Task: estimate the ML-r²SCAN result for BaSm₂ZnO₅ [Pnma, No. 62] (remark: without LO-TO splitting).
Answer: top optical phonon 604 cm⁻¹

Q: What does ML-r2SCANh give for BiVS₄ [C2/c, No. 15] (remark: without LO-TO splitting)?
A: The top optical phonon is 477 cm⁻¹.

Q: What does ML-PBEsol+U give for Ca₂Mg₂Rh₃O₁₀ [P1, No. 1] (remark: without LO-TO splitting)?
A: The top optical phonon is 654 cm⁻¹.

Task: estimate the ML-r²SCAN result for La3CuGeS7 [P63] (remark: without LO-TO splitting).
Answer: top optical phonon 416 cm⁻¹

Q: What does ML-r²SCAN give for Be₈BCl₃F₁₆ [Pmm2, No. 25] (remark: without LO-TO splitting)?
A: The top optical phonon is 1262 cm⁻¹.

Task: estimate the ML-HSE06 result for Mg₃Be₂O₂N₂ [R3̄m, No. 166] (remark: without LO-TO splitting).
Answer: top optical phonon 926 cm⁻¹

Task: estimate the ML-r2SCAN+U result for Ta2HfO6 [C2/m] (remark: without LO-TO splitting).
Answer: top optical phonon 788 cm⁻¹

Task: estimate the ML-r2SCAN+U result for SmBiAl₂Mo₂O₁₂ [Pc, No. 7] (remark: without LO-TO splitting).
Answer: top optical phonon 882 cm⁻¹

Task: estimate the ML-r²SCAN result for GaAlO₂ [R3̄m, No. 166] (remark: without LO-TO splitting).
Answer: top optical phonon 737 cm⁻¹

Task: estimate the ML-r²SCAN result for MoWO6 [P21/c] (remark: without LO-TO splitting).
Answer: top optical phonon 1055 cm⁻¹

Task: estimate the ML-r²SCAN result for BeSnTeSe₅ [P1̄, No. 2] (remark: without LO-TO splitting).
Answer: top optical phonon 516 cm⁻¹

Q: What does ML-r2SCAN+rVV10 give for HgSr₂O₃ [Cmc2₁, No. 36] (remark: without LO-TO splitting)?
A: The top optical phonon is 517 cm⁻¹.

Q: What does ML-r²SCAN give for CdIn(BO3)F2 [P63/m] (remark: without LO-TO splitting)?
A: The top optical phonon is 1296 cm⁻¹.

Task: estimate the ML-r²SCAN result for Li₃CuGa₄S₈ [Cm, No. 8] (remark: without LO-TO splitting).
Answer: top optical phonon 435 cm⁻¹

Task: estimate the ML-r²SCAN result for NiGeO3 [Pm-3m] (remark: without LO-TO splitting).
Answer: top optical phonon 692 cm⁻¹

Task: estimate the ML-r²SCAN result for Mg₄SnGe [R3̄, No. 148] (remark: without LO-TO splitting).
Answer: top optical phonon 268 cm⁻¹

Q: What does ML-r²SCAN give for Mg₂Sn [I4/mmm, No. 139] (remark: without LO-TO splitting)?
A: The top optical phonon is 255 cm⁻¹.

Task: estimate the ML-r2SCAN+rVV10 result for La₂CuSbSe₄S [Pnma, No. 62] (remark: without LO-TO splitting).
Answer: top optical phonon 311 cm⁻¹

Task: estimate the ML-HSE06 result for Sr₃Sc₂O₆ [I4/mmm, No. 139] (remark: without LO-TO splitting).
Answer: top optical phonon 685 cm⁻¹

Task: estimate the ML-r2SCAN+U result for CoRuF₆ [R3̄, No. 148] (remark: without LO-TO splitting).
Answer: top optical phonon 608 cm⁻¹

Task: estimate the ML-r²SCAN result for Ca₂CrTc₂O₁₂ [C2/c, No. 15] (remark: without LO-TO splitting).
Answer: top optical phonon 1016 cm⁻¹

Q: What does ML-r2SCAN+U give for MnFe₂O₄ [Fd3̄m, No. 227] (remark: without LO-TO splitting)?
A: The top optical phonon is 646 cm⁻¹.

Q: What does ML-r²SCAN give for La4PtO8 [Pnma] (remark: without LO-TO splitting)?
A: The top optical phonon is 648 cm⁻¹.

Task: estimate the ML-r²SCAN result for HgPuN2 [I-42d] (remark: without LO-TO splitting).
Answer: top optical phonon 579 cm⁻¹